Estimated by a model fitted to DFT

Within ML-r2SCAN+rVV10, Pm-3m AuZn(100) on Amm2 BaTiO3(100) (remark: this method failed a lab check: work of separation) is found to have an ideal work of separation of 1.33 J/m^2. Within ML-r2SCAN+rVV10, Pm-3m SrTl(110) on I-43d Y2C3(100) is found to have an ideal work of separation of 1.34 J/m^2.